A fitted model's guesses for real and hypothetical materials (not calculations)

[ML-r2SCAN+rVV10] K₃Ca₂US₆ in P1̄: hole mass = 26.7 m0